Estimated by a model fitted to DFT

With ML-HSE06, we obtain for Ge at a Zn site paired with Zr in place of one Zn atom in InGaZnO4 (space group P2/m) (an ordered alloy) a binding energy (attraction positive) for Ge_Zn(+2) + Zr_Zn(+2) + 2 e⁻ → Ge_Zn–Zr_Zn(+2) of -0.71 eV.

Calculations on Al on Hf's site next to interstitial N in monoclinic HfO2 with surrogate HSE06 yield a complex binding energy for total charge -4 of -0.15 eV.

Calculations on the Zn-on-Si substitution in the first coordination shell of one Cl atom in place of a host C atom in 4H-SiC (space group P63mc) with ML-HSE06 yield a charge-conserving binding energy for Cl_C(+1) + Zn_Si(-2) → Cl_C–Zn_Si(-1) of 2.58 eV.

Calculations on a vacancy on the As sublattice next to the F_As substitutional defect in zinc-blende GaAs with surrogate HSE06 yield a binding energy (positive if they attract) (F_As(0) + v_As(+1) → F_As–v_As(+1)) of 1.25 eV.